Calculated results with some random noise added

1. m-HfO2, one Sn atom in place of a host Hf atom in the first coordination shell of a vacancy on the O sublattice: approximate HSE06 neutral binding energy 2.13 eV